Estimates, from a fitted model

# ML-estimated workfunction [eV]
Ta₀.₅₂Ti₀.₄₈B₂ 4.5
Cs₂Cd₂Te₂S 3.9
Y₆Ni₆P₁₇ 4.3
Li₂.₉₅Na₀.₀₅P 3.5
Cd₀.₄₁Hg₀.₅₉Se 5.0
Cd₂AlAgTe₄ 5.0
BAu₂ 4.9
CrSe₃ 4.9
CuZn(PS₃)₂ 5.5
Ta₃Te 3.9
Ge₂Tb₂Cd 3.8
TeSe2 5.0
Ge₀.₉₈₈Si₀.₀₁₂ 4.8
Ce₂B₃ (I4̄3d, no. 220) 1.9
Ti₂ReSi 4.3
BaNi3S14 4.9
Na0.06K0.94 2.3
ZnSn₂Se₅ 5.2
F 6.5
Zn₂O 4.6
GeH₅CBr₃N₂ 5.0
Y₂Se₂S 4.4
Se₀.₁Pt₀.₉ 5.6
Al2Mo 4.5
Nd0.6Ce0.4Fe6 3.5
Ga₃MoPt₅ 5.0
BaMgSn 1.9
Mn₂NiTeO₆ 5.3
Nb0.6In0.4 (Im-3m) 4.1
ZrC₀.₂₂₇₅Co₀.₆₈₂₅ 3.7
As₀.₂P₀.₈ 4.5
Mn₇Se₈ 4.7